Rough figures, taken from calculations and perturbed at random

With approximate HSE06, we obtain for Cl on O's site next to Fe on Ga's site in β-Ga2O3 a binding energy of the pair in charge state +1 of -0.03 eV. Calculations on the F_O-Zr_Sc complex in cubic Sc2O3 [Ia-3] with approximate HSE06 yield a binding energy associated with F_O(+1) + Zr_Sc(0) → F_O–Zr_Sc(+1) of -0.23 eV. With approximate r2SCAN, we obtain for As_Si + V_Si complex [-2] in 4H-SiC (unpaired electrons: 1) a migration barrier (within the (0 0 1) plane) of 3.55 eV. With approximate HSE06, we obtain for an interstitial H atom and Ca substituting for Zr side by side in monoclinic ZrO2 [P21/c] an association energy for Ca_Zr(-2) + H_i(+1) → Ca_Zr–H_i(-1) of 0.22 eV. Calculations on substitutional Al on the Si sublattice paired with N in place of one O atom in alpha-quartz SiO2 [P3221] with approximate HSE06 (remark: the host may rearrange around Al_Si–N_O(+2)) yield a transition level above valence band (+2/+1) of 0.51 eV. Calculations on Zr_int with charge 0 in silicon (unpaired electrons: 2) with approximate r2SCAN (remark: At the lowest form or the saddle a carrier is only weakly bound, and spreads over much of the supercell) yield an activation energy for migration (in all three dimensions) of 1.99 eV. Calculations on P on C's site next to Si on C's site in cubic diamond (C) with approximate HSE06 yield a binding energy (positive if they attract) (Fermi level at the valence band's top) of -1.48 eV. Calculations on Pt substituting Nb and migrating via a Nb vacancy in Nb [Im-3m] (bcc) with approximate r2SCAN yield a migration barrier (in all three dimensions) of 2.14 eV.